{"formula": "amorphous Zr0.42Hf0.29Al0.2La0.09O1.86", "xc": "ML-r²SCAN+rVV10", "remark": "a learned potential made the glass", "E [GPa]": 135}
{"formula": "amorphous Zr91Ta9 oxide", "xc": "ML-r²SCAN+rVV10", "remark": "a learned potential made the glass", "E [GPa]": 137}
{"formula": "amorphous zinc calcium oxynitride (Ca/(Zn+Ca) = 0.42, N/(N+O) = 0.37)", "xc": "ML-r²SCAN+rVV10", "remark": "a learned potential made the glass", "E [GPa]": 80}
{"formula": "amorphous Zn0.76In0.14Si0.1O1.17", "xc": "ML-r²SCAN+rVV10", "remark": "a learned potential made the glass", "E [GPa]": 92}
{"formula": "amorphous Ta75Ni25", "xc": "ML-r2SCAN", "remark": "a learned potential made the glass; the modulus is about 15% above a fully relaxed glass's", "E [GPa]": 142}
{"formula": "amorphous Ta0.68Ge0.18Ba0.14O2.2", "xc": "ML-r²SCAN+rVV10", "remark": "a learned potential made the glass", "E [GPa]": 77}
{"formula": "amorphous Co0.45Sc0.37B0.18", "xc": "ML-r2SCAN", "remark": "a learned potential made the glass; the modulus is about 15% above a fully relaxed glass's", "E [GPa]": 106}
{"formula": "amorphous S0.58Se0.26Ge0.16", "xc": "ML-r²SCAN+rVV10", "remark": "a learned potential made the glass", "E [GPa]": 11}
{"formula": "amorphous hafnium tantalum oxynitride (Ta/(Hf+Ta) = 0.18, N/(N+O) = 0.25)", "xc": "ML-r²SCAN+rVV10", "remark": "a learned potential made the glass", "E [GPa]": 156}
{"formula": "amorphous hafnium oxynitride (N/(N+O) = 0.55)", "xc": "ML-r²SCAN+rVV10", "remark": "a learned potential made the glass", "E [GPa]": 168}
{"formula": "amorphous Al0.81Y0.1P0.09O1.59", "xc": "ML-r²SCAN+rVV10", "remark": "a learned potential made the glass", "E [GPa]": 135}
{"formula": "amorphous Se0.74S0.22W0.04", "xc": "ML-r²SCAN+rVV10", "remark": "a learned potential made the glass", "E [GPa]": 11}